1. Ga16Ir7Zr6 (space group Fm-3m): ML-DFT-r2SCAN stiffness matrix element C12 142 GPa
2. Al2Cr2Sr (space group P4/nmm): ML-DFT-r2SCAN stiffness matrix element C12 25 GPa
3. Ni2Co4In15Ca12 (space group P2/m): ML-DFT-r2SCAN stiffness matrix element C12 30 GPa
4. Mo5Al4O (space group C2/m): ML-DFT-r2SCAN stiffness matrix element C12 140 GPa
5. In2Pt3Sm (space group P6/mmm): ML-DFT-r2SCAN stiffness matrix element C12 93 GPa
6. Y2La4Li3Rb3O12 (space group P-1): ML-DFT-r2SCAN stiffness matrix element C12 52 GPa
7. Cr3As2S6 (space group P-3): ML-r²SCAN+rVV10 stiffness matrix element C12 34 GPa
8. AlSc6Si2 (space group Immm): ML-DFT-r2SCAN stiffness matrix element C12 49 GPa
9. Pt7Fe7Y4La2 (space group P4/mmm): ML-DFT-r2SCAN stiffness matrix element C12 95 GPa
10. YGa3AgGe28Ir7Rh21 (space group Cmmm): ML-DFT-r2SCAN stiffness matrix element C12 127 GPa
11. Zn2Rh4Cu3 (space group C2/m): ML-DFT-r2SCAN stiffness matrix element C12 166 GPa
12. Ag4Zn12Ca5Sr11 (space group I4/mmm): ML-DFT-r2SCAN stiffness matrix element C12 20 GPa
13. ZrBaTeO6 (space group P312): ML-DFT-r2SCAN stiffness matrix element C12 99 GPa
14. Ni3Sr12GeS5O15 (space group I4/mcm): ML-r²SCAN+U stiffness matrix element C12 56 GPa
15. Pd5Hf (space group C2/m): ML-DFT-r2SCAN stiffness matrix element C12 153 GPa
16. Sc3Cr2Cu6Te2Pd13 (space group P-3m1): ML-DFT-r2SCAN stiffness matrix element C12 111 GPa
17. Sr3MgRhIr2Cd2 (space group Amm2): ML-DFT-r2SCAN stiffness matrix element C12 48 GPa
18. SnNi2Ca5 (space group I4/m): ML-DFT-r2SCAN stiffness matrix element C12 25 GPa
19. InCdMg2N (space group P4/mmm): ML-DFT-r2SCAN stiffness matrix element C12 47 GPa
20. RuNiLaSi2 (space group I4/m): ML-DFT-r2SCAN stiffness matrix element C12 89 GPa
21. IrZrGe (space group P-62m): ML-DFT-r2SCAN stiffness matrix element C12 135 GPa
22. SrCa2Ga6 (space group Fmm2): ML-DFT-r2SCAN stiffness matrix element C12 24 GPa
23. Ir18NbTi2Sc3 (space group Pmm2): ML-DFT-r2SCAN stiffness matrix element C12 198 GPa
24. CuYTeS (space group R-3m): ML-DFT-r2SCAN stiffness matrix element C12 46 GPa